Output of a DFT surrogate.

crystal; theory; specific interfacial energy [J/m^2]
CuGa2/ZnSe(001) Schottky junction; ML-DFT-r2SCAN; 0.60